Al0.8125Ga0.1875As/AlAs on GaAs(110); ML-HSE06 with spin–orbit coupling (remark: this method failed a lab check); electron barrier from the first layer into the second -0.11 eV
ZnTe/In0.4375Al0.5Ga0.0625As heterojunction on InP(001); ML-HSE06 with spin–orbit coupling (remark: this method failed a lab check); electron barrier from the first layer into the second -0.92 eV
GaAs/Cd0.4375Zn0.5625S heterojunction on GaAs(001); ML-HSE06 with spin–orbit coupling (remark: this method failed a lab check); electron barrier from the first layer into the second -0.18 eV
ZnTe0.5S0.5/MgS heterojunction on Si0.90625Ge0.09375(001); ML-HSE06 with spin–orbit coupling (remark: this method failed a lab check); electron barrier from the first layer into the second 0.15 eV
Al0.9375In0.0625Sb/In0.3125Ga0.6875As0.25Sb0.75 heterojunction on Al0.9375Ga0.0625Sb(001); ML-HSE06 with spin–orbit coupling (remark: this method failed a lab check); electron barrier from the first layer into the second -0.93 eV
Al0.125Ga0.875N/In0.1875Al0.5Ga0.3125N on Al0.625Ga0.375N(0001); ML-HSE06 with spin–orbit coupling (remark: this method failed a lab check); electron barrier from the first layer into the second -0.18 eV
In0.5Ga0.5As0.6875Sb0.3125/InAs0.4375P0.5625 on GaSb(001); ML-HSE06 with spin–orbit coupling (remark: this method failed a lab check); electron barrier from the first layer into the second 0.06 eV
GaSb/Hg0.3125Mg0.6875Se on InP(001); ML-HSE06 with spin–orbit coupling (remark: this method failed a lab check); electron barrier from the first layer into the second -0.64 eV
Al0.9375In0.0625N/GaN heterojunction on ZnO(0001); ML-HSE06 with spin–orbit coupling (remark: this method failed a lab check); electron barrier from the first layer into the second -0.97 eV
In0.125Al0.875As0.4375P0.5625/In0.6875Ga0.3125P on In0.25Ga0.75As(001); ML-HSE06 with spin–orbit coupling (remark: this method failed a lab check); electron barrier from the first layer into the second -0.04 eV
ZnTe0.3125S0.6875/Si0.34375Ge0.5625Sn0.09375 heterojunction on Ge(001); ML-HSE06 with spin–orbit coupling (remark: this method failed a lab check); electron barrier from the first layer into the second -0.08 eV
GaSb0.6875P0.3125/In0.6875Ga0.3125As0.5625Sb0.4375 heterojunction on InP(001); ML-HSE06 with spin–orbit coupling (remark: this method failed a lab check); electron barrier from the first layer into the second -0.56 eV
In0.3125Ga0.6875As0.125Sb0.875/AlSb0.5As0.5 heterojunction on GaAs0.25Sb0.75(001); ML-HSE06 with spin–orbit coupling (remark: this method failed a lab check); electron barrier from the first layer into the second 0.30 eV
MgS/In0.0625Al0.375Ga0.5625As heterojunction on GaP0.25Sb0.75(110); ML-HSE06 with spin–orbit coupling (remark: this method failed a lab check); electron barrier from the first layer into the second -0.59 eV
AlSb0.1875As0.8125/Ga0.375In0.625As heterojunction on In0.25Al0.75As(001); ML-HSE06 with spin–orbit coupling (remark: this method failed a lab check); electron barrier from the first layer into the second -0.71 eV
Cd0.625Zn0.375Se/MgSe heterojunction on GaAs(001); ML-HSE06 with spin–orbit coupling (remark: this method failed a lab check); electron barrier from the first layer into the second 1.00 eV
In0.625Ga0.375As/In0.6875Ga0.3125As0.5P0.5 on InP(001); ML-HSE06 with spin–orbit coupling (remark: this method failed a lab check); electron barrier from the first layer into the second 0.22 eV
Al0.3125In0.6875P/Ga0.0625In0.9375As heterojunction on GaP0.375Sb0.625(001); ML-HSE06 with spin–orbit coupling (remark: this method failed a lab check); electron barrier from the first layer into the second -0.90 eV
Zn0.4375Cd0.5625Se/ZnS0.4375Te0.5625 on GaAs(001); ML-HSE06 with spin–orbit coupling (remark: this method failed a lab check); electron barrier from the first layer into the second 0.89 eV
CdTe0.0625S0.9375/In0.4375Al0.1875Ga0.375As heterojunction on InP(001); ML-HSE06 with spin–orbit coupling (remark: this method failed a lab check); electron barrier from the first layer into the second 0.16 eV
Al0.5625In0.4375As/Al0.375In0.625P heterojunction on GaAs(001); ML-HSE06 with spin–orbit coupling (remark: this method failed a lab check); electron barrier from the first layer into the second 0.08 eV
Al0.6875In0.3125N/Ga0.25Al0.75N heterojunction on AlN(0001); ML-HSE06 with spin–orbit coupling (remark: this method failed a lab check); electron barrier from the first layer into the second 1.32 eV
GaAs0.0625P0.9375/Si0.75Ge0.25 on Si0.5Ge0.5(001); ML-HSE06 with spin–orbit coupling (remark: this method failed a lab check); electron barrier from the first layer into the second -0.39 eV
Ga0.8125Al0.1875P/In0.0625Al0.9375As0.0625P0.9375 heterojunction on GaP(001); ML-HSE06 with spin–orbit coupling (remark: this method failed a lab check); electron barrier from the first layer into the second -0.48 eV